| Formula | Symmetry | System | Functional | Defect formation energy [eV] |
|---|---|---|---|---|
| intermetallic La2RuNb | P4/mmm, #123 | neutral La-site vacancy, La-rich | ML-r2SCAN | 1.90 |